Estimated by a model fitted to DFT

We ran estimated HSE06 on substitutional Ti on the Hf site in the first coordination shell of the Be-on-Hf substitution in ferroelectric orthorhombic HfO2 and found that its energy released by the reaction Be_Hf(-2) + Ti_Hf(0) → Be_Hf–Ti_Hf(-2) is 0.33 eV.

We ran ML-predicted HSE06 on a nearest-neighbor pair of Ru on the C site and B at a Si site in 4H-SiC (remark: shallow levels aren't counted) and found that its distance of the 0/-1 level below the conduction band is 0.54 eV.